# Values estimated by a neural network for real and hypothetical materials (not calculations)

SnCuSm₃S₇(0001) surface in P-3m1; ML-r2SCAN meta-GGA (remark: 4f levels left out); ionization potential: 5.96 eV
glassy Ta–Mg–Si–O (21.6 at.% Ta, 7.4 at.% Mg, 3.2 at.% Si and 67.8 at.% O); an ML model of a learned potential; density (d): 5.96 g/cm3
VCoY₂N₄ in P2₁, interstitial Y diffusion, ion charge: 2, path: the easiest; ML-HSE06 on a learned potential's paths; migration barrier Em: 1.43 eV
Zn₅Pt₄(001) surface in I4/mmm; ML-RPBE; RPBE-calculated adsorption energy E_ads for OOH: 3.44 eV
film of cubic LaTe (100) on rhombohedral Sb₂Te₃ (0001); ML-r2SCAN+rVV10 (remark: this method failed a lab check); ideal work of separation (W_sep): 0.82 J/m^2
PrLa₃SiTe₃ in R-3m; ML-r2SCAN meta-GGA; K0: 57 GPa
amorphous SiO2/HfO2 with an oxide layer of Pa; ML-r2SCAN meta-GGA (remark: a learned potential made the glass; this method failed a lab check; the HfO2 is largely crystalline); ΔVth: -0.213 V
glassy CoTaNH (atomic ratio Co:Ta:N:H = 28:19:35:18); ML-r2SCAN meta-GGA (remark: a learned potential made the glass; the modulus is about 15% above a fully relaxed glass's); tensile modulus: 127 GPa
S solute in Cu at 400 K; ML-r2SCAN meta-GGA; free energy of grain boundary segregation: -1.04 eV
KBrO₄·3H₂O in P6₃mc; ML-r2SCAN+rVV10 (remark: without LO-TO splitting); highest optical phonon frequency at Γ: 3747 cm^-1
glassy WBCH (atomic ratio W:B:C:H = 9:28:47:16, 2.899 g/cm3); ML-r2SCAN meta-GGA (remark: a learned potential made the glass); zero-frequency dielectric constant: 12.8
amorphous Ti0.9La0.1O1.42N0.35 on GaN; ML-r2SCAN with hybrid band edges (remark: a learned potential made the glass; this method failed a lab check); conduction-band offset ΔEc (barrier for electrons): 0.32 eV
NbTmCs₂H₉ in C2; ML-r2SCAN meta-GGA; electron-phonon resistivity at 300 K: 74 μΩ-cm
AcOI(100) surface in P4/nmm, from the bulk band edges; ML-r2SCAN+rVV10; ionization potential: 5.44 eV
glassy La–Ta–O (30.6 at.% La, 6.7 at.% Ta and 62.7 at.% O); ML-r2SCAN+rVV10 (remark: a learned potential made the glass); ΔEf: -3.62 eV/atom
InSe monolayer in contact with Os (0001); ML-r2SCAN+rVV10 with HSE06 band edges (remark: this method failed a lab check); Schottky barrier Φn: 0.74 eV
hexagonal AlN (10-10) on a monoclinic LaNbO₄ (110) substrate; ML-r2SCAN+rVV10 with HSE06 band edges; valence band offset ΔEv (positive if lower in LaNbO₄): 1.17 eV
MgAgGa2 in Pnma; ML-r2SCAN meta-GGA; shear elastic modulus: 26.6 GPa
film of benitoite-type BaTiSi₃O₉ (0001) on orthorhombic RuAs₂ (010); ML-r2SCAN+rVV10 (remark: this method failed a lab check); ideal work of separation (W_sep): 1.06 J/m^2
NiHf3S6 in Pnma; ML-r2SCAN meta-GGA; hole effective mass mp*: 0.93 m0
Na₂GaCO₇As in P2₁/m; ML-r2SCAN meta-GGA; conduction-band effective mass: 0.55 m0
MnNa₃H₅(100) surface in I4/mcm, from the bulk band edges; ML-r2SCAN meta-GGA; ionization potential: 3.63 eV
KSc5S8 in C2/m, (001) surface; ML-r2SCAN meta-GGA; ionization potential: 4.89 eV
ordered Cd₀.₂₅Mg₀.₇₅Te in P-43m, Te_Cd defect; ML-r2SCAN with HSE06 band edges (remark: further charges may be stable); acceptor ionization energy (0/-): 1.94 eV
ZnCu₂GeS₄(101) surface in I-42m, from the bulk band edges; ML-HSE06 hybrid DFT; ionization potential: 5.87 eV
Sn₃Pt₁₂Rh(001) surface in P4/mmm; ML-r2SCAN meta-GGA; surface energy σ: 1.64 J/m^2
Sn₄V₂MnRb₃O₁₄ in P-1; ML-r2SCAN meta-GGA; formation energy: -2.07 eV/atom
glassy In–Sn–Ga–Zn–O (14.1 at.% In, 13.4 at.% Sn, 6.5 at.% Ga, 4.2 at.% Zn and 61.8 at.% O); ML-r2SCAN+rVV10 (remark: a learned potential made the glass); ΔEf: -1.79 eV/atom
LaRh₂/Ge (111) contact; ML-r2SCAN meta-GGA; interfacial energy: -0.37 J/m^2
PbBi2O5 in Cmcm; ML-r2SCAN+rVV10; predicted energy band gap: 0.92 eV
Fm-3m LiCl(100) on R-3m AgInO2(01-12); ML-r2SCAN+rVV10 with HSE06 band edges; valence band offset ΔEv (positive if lower in AgInO₂): -1.56 eV
Hf₃Li₂NaSe₄S₂ in Fddd; ML-r2SCAN meta-GGA; formation energy: -1.54 eV/atom